1. TaTi8Si15 [P4mm, no. 99]: ML-r2SCAN bulk modulus 156 GPa
2. Ag3V8 [C2/m, no. 12]: ML-r2SCAN bulk modulus 127 GPa
3. Cu5V [C2/m, no. 12]: ML-r2SCAN bulk modulus 155 GPa
4. Sn8LuNb7O32 [Cm, no. 8]: ML-r2SCAN bulk modulus 167 GPa
5. Co2CaSb2O8 [Cmc21, no. 36]: ML-r²SCAN+U bulk modulus 121 GPa
6. Al3OsSc2 [P63/mmc, no. 194]: ML-PBEsol bulk modulus 127 GPa
7. InIr3Mg2Y3 [P-42m, no. 111]: ML-r2SCAN bulk modulus 103 GPa
8. InZn3AgS5 [P1, no. 1]: ML-r²SCAN+rVV10 bulk modulus 73 GPa